ScPd5Zn2 (I4/mmm) | ML-DFT (r2SCAN) | predicted band-gap energy: 0.0 eV
Ca₂Mg₃Ir (#194) | ML-DFT (r2SCAN) | predicted band-gap energy: 0.0 eV
Ba₅Zr₃Al₂Cu₁₀Se₂₀ (#156) | ML-r2SCAN+rVV10 | predicted band-gap energy: 0.7 eV
Sr₃Cu₂O₆ (#65) | ML-DFT (r2SCAN) | predicted band-gap energy: 0.4 eV
PdSrGa₆ (#123) | ML-DFT (r2SCAN) | predicted band-gap energy: 0.0 eV
YPdScSe3 (Pnma) | ML-r2SCAN+rVV10 | predicted band-gap energy: 0.2 eV
BaSr2F (Fd-3m) | ML-r2SCAN+rVV10 | predicted band-gap energy: 0.0 eV
Rb₉Hf₂Mg₂As₃Se₅₄ (#203) | ML-DFT (r2SCAN) | predicted band-gap energy: 1.4 eV